Machine-learning estimates, not calculations

With estimated r2SCAN+rVV10, we obtain for P63/mmc Co(0001) on Pm-3m FeNi3(100) a work of interfacial separation of 4.9 J/m^2.
With estimated r2SCAN+rVV10, we obtain for fcc Ni(111) on top of orthorhombic HfSi2(010) a work of interfacial separation of 4.8 J/m^2.
With estimated r2SCAN+rVV10, we obtain for tetragonal NbPd3(112) on top of C15 MgCu2(111) a work of interfacial separation of 3.6 J/m^2.
With estimated r2SCAN+rVV10, we obtain for hexagonal Cr2AlC(10-10) on top of cubic CdS(110) (remark: this method failed a lab check: work of separation) a work of interfacial separation of 1 J/m^2.
Calculations on NiAs-type RhTe(10-10) on top of orthorhombic P2O5(100) with estimated r2SCAN+rVV10 (remark: this method failed a lab check: work of separation) yield a work of interfacial separation of 0.2 J/m^2.
Calculations on hexagonal LaGa2(10-12) on top of hexagonal Mn5Ge3(10-10) with estimated r2SCAN+rVV10 yield a work of interfacial separation of 2.1 J/m^2.
With estimated r2SCAN+rVV10, we obtain for orthorhombic SrN6(011) on top of hexagonal SrAs(10-10) a work of interfacial separation of 0.7 J/m^2.
Calculations on P63/mmc Nd(0001) on R-3m RbLuSe2(10-14) with estimated r2SCAN+rVV10 (remark: this method failed a lab check: work of separation) yield a work of interfacial separation of 0.9 J/m^2.
Calculations on CaMoO4(001) covered by La(001) with estimated r2SCAN+rVV10 (remark: this method failed a lab check: a work of adhesion's change between two substrates) yield a work of separation (WoS) of 1.6 J/m^2.
Calculations on cubic V3Sb(110) on top of L12 HfIr3(111) with estimated r2SCAN+rVV10 yield a work of interfacial separation of 5.3 J/m^2.
Calculations on D0a TaNi3(010) on top of orthorhombic Zr3AlN(010) with estimated r2SCAN+rVV10 yield a work of interfacial separation of 5.2 J/m^2.
Calculations on L10 MnPt(001) on top of rhombohedral RbErS2(0001) with estimated r2SCAN+rVV10 (remark: this method failed a lab check: work of separation) yield a work of interfacial separation of 0.4 J/m^2.
With estimated r2SCAN+rVV10, we obtain for cubic YH2(111) on top of cubic Pd3Sn(111) a work of interfacial separation of 2.2 J/m^2.
Calculations on B-terminated TiB2(0001) covered by Sr(001) with estimated r2SCAN+rVV10 (remark: this method has passed no lab check, and failed one on pairs that react) yield a work of separation (WoS) of 3 J/m^2.
Calculations on cubic RuGe(110) on top of cubic AlAs(110) with estimated r2SCAN+rVV10 yield a work of interfacial separation of 1.7 J/m^2.
With estimated r2SCAN+rVV10, we obtain for cubic BaSnO3(100) on top of cubic antiperovskite Ca3PN(100) a work of interfacial separation of 2.4 J/m^2.
Calculations on orthorhombic Zr2Se(100) on top of ZrSi2-type HfGe2(010) with estimated r2SCAN+rVV10 yield a work of interfacial separation of 2.4 J/m^2.
With estimated r2SCAN+rVV10, we obtain for orthorhombic Pd3Te2(010) on top of hexagonal TiSe(10-10) a work of interfacial separation of 1.5 J/m^2.
Calculations on bcc Na(100) on top of orthorhombic PdSi(101) with estimated r2SCAN+rVV10 yield a work of interfacial separation of 1.4 J/m^2.
Calculations on tetragonal Co2B(101) on top of C15 ScNi2(100) with estimated r2SCAN+rVV10 yield a work of interfacial separation of 4.1 J/m^2.
With estimated r2SCAN+rVV10, we obtain for R-3 MgPdF6(0001) on P-3m1 SnS2(0001) a work of interfacial separation of 0.3 J/m^2.
With estimated r2SCAN+rVV10, we obtain for orthorhombic Cu2GeTe3(010) on top of tetragonal Mo3B2(201) a work of interfacial separation of 2.2 J/m^2.
Calculations on hexagonal Ta3AlC2(0001) on top of hexagonal Ti2InN(0001) with estimated r2SCAN+rVV10 yield a work of interfacial separation of 5.9 J/m^2.
With estimated r2SCAN+rVV10, we obtain for P6/mmm YGa2(11-20) on P63mc Ru7B3(0001) a work of interfacial separation of 3.9 J/m^2.